Values estimated by a neural network for known or invented materials:

| Crystal | Space group | Case | Method | Result |
|---|---|---|---|---|
| Mg2Al2O5 | Pbam | - | ML-r2SCAN | mean electron mass 0.41 m_e |
| tetragonal V3W4C7 | P4/mbm, no. 127 | - | ML-LDA | energy of formation -0.30 eV/atom |
| tetragonal LaPdSi3 | I4mm, no. 107 | - | ML-r2SCAN | phonon-limited resistivity at 300 K 22.2 μΩ cm |
| GdPdAl | P-62m | (11-21) surface | ML-r2SCAN | work function 3.70 eV |
| monoclinic Ga | C2/m, no. 12 | isolated Al solute atom | ML-r2SCAN+rVV10 | heat of solution from its element 0.31 eV |
| cubic MgSrCo4 (100) surface | F-43m, no. 216 | - | ML-r2SCAN | work function 3.13 eV |
| rhombohedral InScO3 (11-26) surface | R3c, no. 161 | - | ML-RPBE | adsorption energy of C by RPBE 3.88 eV |
| trigonal Li2HfBr6 | P-31m, no. 162 | - | ML-r2SCAN+rVV10 | mean electron mass 3.0 m_e |